Estimates for ideal, clean interfaces

estimated r2SCAN+rVV10 run on Fm-3m Ag(110) on Fd-3m LuRh2(110) finished: work of separation = 3.12 J/m²